These calculated values have been blurred a little, so none is exact

crystal & space group & case & functional & result \\
\hline
α-Al2O3 & R-3c & Ge on Al's site next to Si on Al's site & approximate HSE06 & (0/2-) transition level above the valence band 6.53 eV \\
HfZrO$_{4}$ & Pc & Al–Ta complex (AlZr–TaHf), an ordered alloy & approximate HSE06 & binding energy of the complex for $\mathrm{Al_{Zr}}^{-}$ + $\mathrm{Ta_{Hf}}^{+}$ ⇌ ($\mathrm{Al_{Zr}}$–$\mathrm{Ta_{Hf}}$)$^{0}$ (isolated defects minus complex) 0.71 eV \\
diamond cubic Si & Fd-3m & Ge on Si's site next to Ge on Si's site & approximate HSE06 & binding energy of the complex for $\mathrm{Ge_{Si}}^{0}$ + $\mathrm{Ge_{Si}}^{0}$ ⇌ ($\mathrm{Ge_{Si}}$–$\mathrm{Ge_{Si}}$)$^{0}$ (isolated defects minus complex) 0.11 eV \\
InP & F-43m & Ag migration by the interstitial mechanism, zinc-blende, charge +1 & approximate r2SCAN & three-dimensional migration energy 0.15 eV \\
Cu2O & Pn-3m & N on O's site next to a vacancy of O & approximate HSE06 & binding energy of the complex for Fermi energy at the valence band edge (isolated defects minus complex) -0.16 eV \\
C & Fd$\bar{3}$m & O–vacancy pair (OC–VC) & approximate HSE06 & binding energy of the complex for $\mathrm{O_{C}}^{+}$ + $\mathrm{V_{C}}^{0}$ ⇌ ($\mathrm{O_{C}}$–$\mathrm{V_{C}}$)$^{+}$ (isolated defects minus complex) 4.78 eV \\
polar orthorhombic HfO$_{2}$ & Pca2$_{1}$ & Al–Sc complex (AlHf–ScHf) & approximate HSE06 & binding energy of the complex for Fermi energy at mid-gap (isolated defects minus complex) -0.05 eV \\
Au & - & migration of the $\mathrm{Re_{Au}}$–$\mathrm{V_{Au}}$ pair & approximate r2SCAN & three-dimensional migration energy 1.21 eV \\